# Estimates from a network trained on simulations for materials that may not exist (not calculations)

junction between AlGaAs (37.5% Al) and Zn0.25Cd0.125Mg0.625Se on a (001) InP substrate by ML-HSE06 with spin–orbit coupling (remark: this method failed a lab check) => electron barrier from the first layer into the second 0.09 eV